These calculated values have been blurred a little, so none is exact

{"compound": "alpha-quartz GeO2", "system": "Hf-N pair (Hf_Ge–N_O)", "method": "approximate HSE06 hybrid DFT", "transition level above valence band (+1/0) [eV]": 2.48}
{"compound": "wurtzite GaN", "space_group": "P63mc", "system": "Ga-site vacancy (V_Ga)", "method": "approximate HSE06 hybrid DFT", "transition level above valence band (-1/-2) [eV]": 2.19}
{"compound": "beta-Ga2O3", "system": "Sn-Zn pair (Sn_Ga–Zn_Ga)", "method": "approximate HSE06 hybrid DFT", "transition level above valence band (+1/0) [eV]": 0.7}
{"compound": "InGaZnO4", "space_group": "P2/m", "system": "Li-vacancy pair (Li_Zn–V_In), compositionally ordered alloy", "method": "approximate HSE06 hybrid DFT", "remark": "the host may rearrange around Li_Zn–v_In(-1); Li_Zn–v_In can rearrange into a lower defect", "transition level above valence band (-1/-3) [eV]": 1.84}
{"compound": "monoclinic HfO2", "space_group": "P21/c", "system": "Sn on Hf's site next to Sn on Hf's site", "method": "approximate HSE06 hybrid DFT", "transition level above valence band (+1/0) [eV]": -0.2}
{"compound": "α-quartz SiO2", "space_group": "P3221", "system": "vacancy of O next to a vacancy of Si", "method": "approximate HSE06 hybrid DFT", "remark": "a lower state of v_O–v_Si(+2) may be missing; v_O–v_Si(+2) may not be converged", "transition level above valence band (+2/0) [eV]": 1.75}
{"compound": "cubic ZnTe", "system": "N-vacancy pair (N_Te–V_Zn)", "method": "approximate HSE06 hybrid DFT", "remark": "N_Te–v_Zn can rearrange into a lower defect", "transition level above valence band (-1/-2) [eV]": 0.4}
{"compound": "α-Al2O3", "space_group": "R-3c", "system": "C-vacancy pair (C_O–V_O)", "method": "approximate HSE06 hybrid DFT", "remark": "C_O–v_O(+5) can rearrange into a lower defect; C_O–v_O(+5) may not be converged; C_O–v_O(+4) may not be converged", "transition level above valence band (+5/+4) [eV]": 1.19}